Surrogate-model predictions

{"compound": "hexagonal GaN", "system": "Sn on Ga's site next to interstitial N", "method": "estimated HSE06", "remark": "shallow levels aren't counted", "transition level above valence band (+2/+1) [eV]": 1.15}
{"compound": "monoclinic HfO2", "space_group": "P21/c", "system": "single Cu atom replacing Hf directly beside Sr on the Hf sublattice", "method": "estimated HSE06", "remark": "shallow levels aren't counted", "(-1/-2) level measured from the valence band maximum [eV]": 1.61}
{"compound": "Al2O3", "space_group": "R-3c", "system": "C(i)^+2, corundum", "method": "ML-HSE06", "kinetic barrier to long-range diffusion [eV]": 3.11}
{"compound": "InGaZnO4", "space_group": "P2/m", "system": "indium vacancy beside silicon on the zinc site, an ordered alloy", "method": "ML-HSE06", "pair binding energy (Si_Zn(+2) + v_In(-2) → Si_Zn–v_In(0)) [eV]": 1.68}
{"compound": "monoclinic ZrO2", "system": "Nb at a Zr site beside an Ag_Zr substitution", "method": "surrogate HSE06", "remark": "shallow levels aren't counted", "0/-1 level relative to the VBM [eV]": 1.53}
{"compound": "4H-silicon carbide", "space_group": "P6_3mc", "system": "vacancy-mediated vanadium diffusion on the Si sublattice, neutral", "method": "ML-predicted r²SCAN", "migration barrier [eV]": 4.9}
{"compound": "β-Ga2O3", "space_group": "C2/m", "system": "Cd replacing a Ga atom paired with substitutional Nb on the Ga sublattice", "method": "ML-estimated HSE06", "remark": "shallow levels aren't counted", "transition level below conduction band (0/-1) [eV]": 0.16}
{"compound": "diamond cubic Si", "space_group": "Fd-3m", "system": "nearest-neighbor pair of a Cu_i interstitial and a vacant Si site", "method": "estimated HSE06", "binding energy (positive if they attract) (between neutral defects) [eV]": 2.01}
{"compound": "wurtzite BeO", "system": "Cu on Be's site next to Mg on Be's site", "method": "ML-predicted HSE06", "remark": "shallow levels aren't counted", "ε(-1/-3) above the valence band maximum [eV]": 9.21}
{"compound": "wurtzite ZnO", "system": "C on Zn's site next to a vacancy of O", "method": "surrogate HSE06", "remark": "shallow levels aren't counted", "position of the +2/+1 level above the VBM [eV]": 2.15}
{"compound": "β-Si3N4", "space_group": "P63/m", "system": "first-neighbour pair formed by a single Sc atom replacing Si and the B-on-Si substitution", "method": "estimated HSE06", "binding energy (positive if they attract) (B_Si(0) + Sc_Si(0) → B_Si–Sc_Si(0)) [eV]": 1.04}
{"compound": "wurtzite AlN", "space_group": "P63mc", "system": "Ge occupying one Al site next to Sn at a site normally held by Al", "method": "surrogate HSE06", "remark": "shallow levels aren't counted", "ε(0/-2) referenced to the valence band edge [eV]": 4.92}
{"compound": "zircon, ZrSiO4", "system": "Te_i in the 0 charge state", "method": "estimated r2SCAN", "long-range migration barrier [eV]": 0.31}
{"compound": "low quartz (SiO2)", "system": "complex of the Sr-on-Si substitution and a vacant Si site at nearest-neighbour separation", "method": "ML-HSE06", "pair binding energy for a Fermi level at mid-gap [eV]": 3.59}
{"compound": "bulk 2H-WSe2", "system": "single Nb atom replacing W in the first coordination shell of the Ta_W substitutional defect", "method": "surrogate HSE06", "remark": "shallow levels aren't counted", "ε(-1/-2) referenced to the valence band edge [eV]": 0.4}
{"compound": "diamond", "system": "nearest-neighbour configuration of one Mg atom in place of a host C atom and substitutional Cl on the C site", "method": "ML-HSE06", "fixed-charge binding energy for Cl_C(+2) + Mg_C(0) → Cl_C–Mg_C(+2) [eV]": 4.72}